Predictions of a model fitted to DFT for possibly hypothetical materials (not calculations):

## film of MgSe(100) on BaO2(001)
ML-r2SCAN+rVV10 with HSE06 band edges results
VBO (MgSe relative to BaO2): 1.2 eV